Estimated by a model fitted to DFT

diamond cubic Si, Se occupying one Si site directly beside Pd at a site normally held by Si | ML-estimated HSE06 | reaction energy gain for Pd_Si(0) + Se_Si(+2) → Pd_Si–Se_Si(+2): 1.06 eV
crystalline InGaZnO4, with Ga and Zn ordered in rows, complex of a single Mn interstitial and Ta on the In sublattice at nearest-neighbour separation | ML-estimated HSE06 | binding energy in the neutral charge state: 0.16 eV
zinc-blende InP, Mg at a site normally held by In immediately neighbouring an interstitial Ni atom | ML-HSE06 | complex binding energy for total charge -1: 0.21 eV
quartz (SiO2) (space group P3221), interstitial O atom with a single K interstitial as its nearest neighbour | estimated HSE06 | binding energy of the complex formed via K_i(+1) + O_i(0) → K_i–O_i(+1): 0.35 eV
fluorite CeO2, Zr at a Ce site next to an extra, interstitial Cl atom | ML-estimated HSE06 | binding energy (positive if they attract) (between neutral defects): 0.66 eV
zinc-blende ZnS (space group F-43m), Cl_S-Si_Zn pair | ML-estimated HSE06 | binding energy with pair and constituents neutral: 0.66 eV
α-Al2O3, yttrium on the aluminum site next to interstitial lithium | ML-HSE06 | pair binding energy (Y_Al(0) + Li_i(+1) → Y_Al–Li_i(+1)): 0.13 eV
monoclinic ZrO2 (space group P21/c), Y on the Zr site paired with an extra, interstitial Be atom | surrogate HSE06 | binding energy (positive if they attract) (Fermi level at mid-gap): 0.58 eV